{"compound": "tetragonal SnNi2Cu2", "space_group": "P4/mbm, tetragonal", "method": "ML-r2SCAN", "states at the Fermi level [per eV per atom]": 0.47}
{"compound": "orthorhombic MnLuGe2", "space_group": "Cmcm, orthorhombic", "method": "ML-r2SCAN", "mean interband ε2 from 800 to 2500 nm": 33}
{"compound": "monoclinic IrMn2Te6", "space_group": "C2/m, monoclinic", "method": "ML-r2SCAN+rVV10", "reflectance (650 nm) [%]": 45}
{"compound": "monoclinic ordered Hg0.6Zn0.4Te0.2Se0.8", "space_group": "Cm, monoclinic", "system": "(0 0 1) surface plane", "method": "ML-r2SCAN+rVV10", "estimated gap at face [eV]": 0.0}